Please note that all values here are machine-learned estimates of the indicated method's results, not actual calculations or measurements. Some random noise has been added.

Property: neutral-state binding energy; system: the nearest-neighbour configuration of Sn occupying one Si site and Pt at a site normally held by Ge in SiGe (F-43m); ML-HSE06 value: about 0.1 eV.
Based on ML-HSE06, the association energy (energy released on pairing, with all species neutral) for a defect pair in SiGe (F-43m) with Se substituting for Ge next to Mg occupying one Si site is estimated at 2.62 eV.
Result for a cluster of one C and three S substituted next to a vacancy in silicon, ML-HSE06 level, total complex binding energy (summed formation energies of the neutral constituents minus that of the neutral cluster): 9.20 eV.
We consider the F interstitial and Cd substituting for Si on neighbouring sites in SiGe, ordered as zinc blende (the real alloy is random) (remark: all defects neutral), for which the ML-HSE06 defect-defect binding energy is 0.6 eV.
With exchange and correlation described by ML-HSE06, the neutral complex binding energy for the B_i defect directly beside Fe substituting for Ge in Ge is about 2.4 eV.
In ML-HSE06, the neutral complex binding energy associated with substitutional W on the Ge site as a nearest neighbour of the Cr_i defect in SiGe is 2.0 eV.
Question: For the Pd-on-Si substitution next to the Mo_i defect in Si (Fd-3m), what is the neutral binding energy (referenced to the two isolated neutral defects, positive if pairing is favoured) in ML-HSE06? Answer: 1.7 eV.
We report the ML-HSE06 interstitial trapping energy (energy before capture minus energy after, neutral charge states throughout) for a single Mo interstitial added to a complex of one vacancy and four Bi on adjoining lattice sites in silicon as 0.5 eV.
System: the Cr interstitial bound to the dopant-decorated vacancy Bi4V in Si; functional: ML-HSE06; sequential binding energy (energy with which the preformed neutral cluster holds one further neutral interstitial): 0.5 eV.
ML-HSE06 | substitutional Ru on the Si site in the first coordination shell of an interstitial Mn atom in SiGe | complex binding energy (sum of the two neutral formation energies minus that of the neutral pair) | 1.43 eV
